Machine-learning estimates for known or invented materials (not calculations).

CsNa2CuS2 [I4/mmm], Na on S's site; ML-hybrid DFT (HSE06) (remark: further charges may be stable); (0/-) acceptor level above the valence band 2.85 eV